| Formula | Symmetry | Method | Result |
|---|---|---|---|
| orthorhombic Hf5Co2Te2 | Cmcm | ML-r2SCAN meta-GGA | maximum sphere-projected spin moment 0.84 μ_B |
| triclinic Co2F7 | P-1 | ML-r2SCAN+U+rVV10 | amorphous limit of the lattice thermal conductivity 0.92 W m-1 K-1 |
| Ca6Y2MnCo7O24 | Cm | ML-r2SCAN+U | highest phonon frequency ω_max 721 1/cm |
| hexagonal Zr3V2Sn3 | P63/mcm | ML-r2SCAN meta-GGA | volume-normalized absorption cross section of a small nanosphere in water (700–1350 nm) 4.23 μm²/μm³ |